Formula, Method, Remark, Reversible work per unit area to separate the interface into two free surfaces [J m-2]
TiN(001) on CaTiO3(001) (orthorhombic perovskite structure), ML-r2SCAN+rVV10, this method failed a lab check, 1.4
K(110) on orthorhombic perovskite-type LaGaO₃(010), ML-r2SCAN+rVV10, this method failed a lab check, 1.6
Pt₃Sn(111) on orthorhombic perovskite-type SrHfO₃(001), ML-r2SCAN+rVV10, this method failed a lab check, 1.2
Mo(110) on ZrO₂(111) (baddeleyite type), ML-r2SCAN+rVV10, this method failed a lab check, 1.9
Ir(001) on β-YF3-type YF₃(001), ML-r2SCAN+rVV10, this method failed a lab check, 0.8
K(110) on scheelite-type LiYF₄(112), ML-r2SCAN+rVV10, this method failed a lab check, 0.3
Cr(110) on β-NaFeO2-type LiGaO₂(010), ML-r2SCAN+rVV10, this method failed a lab check, 2.2
Ga(010) on wurtzite-type ZnO(112̄0), ML-r2SCAN+rVV10, this method failed a lab check, 1.3